Estimates for ideal, clean interfaces

According to surrogate r2SCAN+rVV10, the BaF2(111)/Y(0001) interface (remark: this method failed a lab check: a work of adhesion's change between two substrates) has a W_sep of 0.9 J/m². At the surrogate r2SCAN+rVV10 level, the Dy(10-10)/SiGe(110) interface (remark: this method failed a lab check: work of separation) shows a W_sep of 2.8 J/m². At the surrogate r2SCAN+rVV10 level, the AuSn(0001)/In(101) interface shows a W_sep of 1.9 J/m². At the surrogate r2SCAN+rVV10 level, the Ru5Si3(110)/Zn(0001) interface shows a W_sep of 3.1 J/m². At the surrogate r2SCAN+rVV10 level, the Pt(100)/ThN(111) interface shows a W_sep of 5.7 J/m². At the surrogate r2SCAN+rVV10 level, the Zr-terminated ZrB2(0001)/RuAl(110) interface (remark: this method has passed no lab check, and failed one on pairs that react) shows a W_sep of 4.7 J/m². At the surrogate r2SCAN+rVV10 level, the LaNi2(100)/TmMg(100) interface shows a W_sep of 2.8 J/m². According to surrogate r2SCAN+rVV10, the WP2(010)/TiB2(0001) interface has a W_sep of 4.1 J/m². At the surrogate r2SCAN+rVV10 level, the TaSi2(10-11)/Hf(10-10) interface shows a W_sep of 4.2 J/m². At the surrogate r2SCAN+rVV10 level, the GeSb2Te4(0001)/CaCrO4(100) interface shows a W_sep of 0.3 J/m². According to surrogate r2SCAN+rVV10, the WO2(100)/Mg(0001) interface (remark: this method has passed no lab check, and failed one on pairs that react) has a W_sep of 1.5 J/m². At the surrogate r2SCAN+rVV10 level, P-3m1 CaCd2As2(10-11) on Pnma LaAsTe(001) shows a W_sep of 0.9 J/m². According to surrogate r2SCAN+rVV10, the RbTbSe2(11-20)/Sb2TeSe2(0001) interface has a W_sep of 0.3 J/m². According to surrogate r2SCAN+rVV10, P63/mmc C(0001) on C2/m Zn2V2O7(110) (remark: this method failed a lab check: work of separation) has a W_sep of 0.3 J/m². According to surrogate r2SCAN+rVV10, R-3m PdCoO2(01-15) on Pm-3m HoRh(110) has a W_sep of 3.4 J/m². According to surrogate r2SCAN+rVV10, the PdP2O6(010)/As2Se3(010) interface has a W_sep of 0.3 J/m².